Neural-network predictions for possibly hypothetical materials:

According to ML-r2SCAN and HSE06, In₄MnOSe₆ [P6₃mc] has a lattice contribution to the permittivity ε_latt of 5.7.
According to ML-r2SCAN and HSE06, CaScAlSiO₆ [C2] has a lattice contribution to the permittivity ε_latt of 6.9.